- a-SiO2/a-HfO2 (oxide layer: 75% Ti + 25% Ga): ML-r2SCAN meta-GGA (remark: a learned potential made the glass; this method failed a lab check; the HfO2 is largely crystalline) ΔV_th -0.010 V
- Ca3Ga5Sb3Te9 in P222: ML-r2SCAN+rVV10 (remark: without LO-TO splitting) highest Γ-point phonon frequency 249 cm-1
- TiV3O12 in Fm-3m: ML-r2SCAN meta-GGA K_0 91 GPa
- amorphous Sn49Hf23Zn21In7 oxide: ML-r2SCAN+rVV10 (remark: a learned potential made the glass) density 7.18 g/cm^3
- Mo(110) on LaB6(111) (calcium hexaboride structure): ML-r2SCAN+rVV10 (remark: this method failed a lab check) work of separation 3.20 J m-2
- N4Ir2Au in R-3m: ML-r2SCAN meta-GGA plasma frequency 4.15 eV
- potassium tritelluride in Pnma: ML-r2SCAN+rVV10 estimated band gap E_g 0.85 eV
- hexagonal NiSb(0001) on hexagonal ZnO(10-10): ML-r2SCAN+rVV10 (remark: this method failed a lab check) work of separation 2.01 J m-2
- Ca2PdAg7 in P-4m2: ML-r2SCAN, from the Fermi surface directionally averaged Drude plasma energy 5.20 eV
- PdBi2–PdSe2 monolayer interface: ML-r2SCAN+rVV10 W_ad (unrelaxed) 0.44 J m-2
- ZnBeSn4 in I4/mcm, pair of Zn_Sn and Sn_Zn antisite defects, charge: 0: ML-r2SCAN meta-GGA antisite pair formation energy (nearby sites) 0.55 eV
- Ti3IrO8 in Cmc21: ML-HSE06 hybrid DFT estimated band gap E_g 1.25 eV
- Ra6PdO8 in Fm-3m: ML-HSE06 hybrid DFT estimated band gap E_g 2.10 eV
- InCu in P4/mmm, (101) surface: ML-RPBE ΔE_N (RPBE) 1.48 eV
- CsCl-type TbMg(100)/tetragonal Ba3SiO5(001) interface: ML-r2SCAN+rVV10 with HSE06 band edges (remark: this method failed a lab check; 4f levels left out) Schottky barrier Φ_n 1.57 eV
- ordered Li2MgSi0.5Ge0.5Te4 in P21: ML-r2SCAN+rVV10 (remark: without LO-TO splitting) highest Γ-point phonon frequency 391 cm-1